Approximate values from a learned model (not calculations):

Calculations on CsPaAs2O8 in P-3, trigonal with ML-r2SCAN shifted to the HSE06 gap yield a birefringence in the long-wavelength limit of 0.0271.

Calculations on Sn2UTl3S6 in C2/m, monoclinic with ML-r2SCAN+rVV10 shifted to the HSE06 gap yield a birefringence in the long-wavelength limit of 0.129.

Calculations on V2EuMn2O8 in R-3m, rhombohedral with ML-r2SCAN shifted to the HSE06 gap yield a birefringence in the long-wavelength limit of 0.179.

Calculations on TbO2H2F in P21/m, monoclinic with ML-r2SCAN shifted to the HSE06 gap yield a birefringence in the long-wavelength limit of 0.033.

Calculations on Si3Ge5H48C18 in R3, rhombohedral with ML-r2SCAN+rVV10 shifted to the HSE06 gap yield a birefringence in the long-wavelength limit of 0.0081.

With ML-r2SCAN+rVV10 shifted to the HSE06 gap, we obtain for Cs2KTlAg2I6 in C2/m a birefringence in the long-wavelength limit of 0.059.

With ML-r2SCAN+U shifted to the HSE06 gap, we obtain for Ni2Tl2RbF7 in I4/mmm, tetragonal a birefringence in the long-wavelength limit of 0.0065.

Calculations on BaTeAg2S in P4/mmm with ML-r2SCAN+rVV10 shifted to the HSE06 gap yield a birefringence in the long-wavelength limit of 0.198.

Calculations on C18Sn22CrN4O16 in P-1, triclinic with ML-r2SCAN+rVV10 shifted to the HSE06 gap yield a birefringence in the long-wavelength limit of 0.264.

Calculations on Tl2BaGeTeS3 in P1, triclinic with ML-r2SCAN shifted to the HSE06 gap yield a birefringence in the long-wavelength limit of 0.210.

With ML-r2SCAN shifted to the HSE06 gap, we obtain for TiBeGeO5 in Pnma, orthorhombic a birefringence in the long-wavelength limit of 0.080.

Calculations on Mn3FeB8O24 in P2 with ML-r2SCAN+U shifted to the HSE06 gap yield a birefringence in the long-wavelength limit of 0.161.